# Properties predicted by machine learning for possibly hypothetical materials (not calculations)

1. Ir3Cu in R-3m: ML-r2SCAN second-order elastic constant C$_{11}$ 602 GPa
2. Hf6 Mo11 O48 Ru1 in Cm, #8: ML-r2SCAN+rVV10 second-order elastic constant C$_{11}$ 70 GPa